## monoclinic CaNiSiO4·In2O [Cc, monoclinic], T = 300 K
ML-r²SCAN results
phonon thermal conductivity of the isotopically pure crystal: 1.3 W m-1 K-1

## monoclinic AlSr2GeN [P2_1/m, monoclinic]
ML-r2SCAN+rVV10 results
isotropic average of the lattice thermal conductivity tensor at room temperature without isotopic disorder (phonon Boltzmann equation, r2SCAN meta-GGA): 4 W m-1 K-1

## Ba2Ac3Ge3O12F [P63/m], at 300 K
ML-r²SCAN results
phonon thermal conductivity of the isotopically pure crystal: 1.8 W m-1 K-1

## tetragonal FeBa2O3Br [P4/nmm, tetragonal], T = 300 K
ML-r2SCAN+U+rVV10 results
phonon thermal conductivity of the isotopically pure crystal: 4 W m-1 K-1

## orthorhombic NdNbO4 (neodymium niobate) [Immm, orthorhombic], T = 300 K
ML-r²SCAN results
phonon thermal conductivity of the isotopically pure crystal: 4 W m-1 K-1

## orthorhombic Hf2SrO5 [Cmce, orthorhombic]
ML-r²SCAN results
isotropic average of the lattice thermal conductivity tensor at room temperature without isotopic disorder (phonon Boltzmann equation, r2SCAN meta-GGA): 2.8 W m-1 K-1

## YNaO2 [R-3m], temperature: 300
ML-r²SCAN results
isotropic average of the lattice thermal conductivity tensor at room temperature without isotopic disorder (phonon Boltzmann equation, r2SCAN meta-GGA): 9 W m-1 K-1

## CsYBi4S7 [P-6], at 300 K
ML-r2SCAN+rVV10 results
phonon thermal conductivity of the isotopically pure crystal: 0.9 W m-1 K-1

## triclinic AlNa5KAs3 [P-1, triclinic]
ML-r²SCAN results
isotropic average of the lattice thermal conductivity tensor at room temperature without isotopic disorder (phonon Boltzmann equation, r2SCAN meta-GGA): 0.7 W m-1 K-1

## monoclinic V3Y2K3O12 [Cc, monoclinic], temperature: 300
ML-r²SCAN results
isotropic average of the lattice thermal conductivity tensor at room temperature without isotopic disorder (phonon Boltzmann equation, r2SCAN meta-GGA): 0.9 W m-1 K-1

## Cd4MgO5 [I422]
ML-r²SCAN results
isotropic average of the lattice thermal conductivity tensor at room temperature without isotopic disorder (phonon Boltzmann equation, r2SCAN meta-GGA): 6 W m-1 K-1

## ScBi2O4F [P4/mmm], at 300 K
ML-r²SCAN results
phonon thermal conductivity of the isotopically pure crystal: 6 W m-1 K-1

## rhombohedral La2GeI2 [R-3m, rhombohedral], T = 300 K
ML-r2SCAN+rVV10 results
phonon thermal conductivity of the isotopically pure crystal: 4 W m-1 K-1

## tetragonal Ga3Ru [P4/nmm, tetragonal], temperature: 300
ML-r2SCAN+rVV10 results
isotropic average of the lattice thermal conductivity tensor at room temperature without isotopic disorder (phonon Boltzmann equation, r2SCAN meta-GGA): 5 W m-1 K-1

## cubic WScBaKO6 [F-43m, cubic], temperature: 300
ML-r²SCAN results
isotropic average of the lattice thermal conductivity tensor at room temperature without isotopic disorder (phonon Boltzmann equation, r2SCAN meta-GGA): 6 W m-1 K-1

## Ce3HgInS7 [P63], at 300 K
ML-r²SCAN results
phonon thermal conductivity of the isotopically pure crystal: 1.0 W m-1 K-1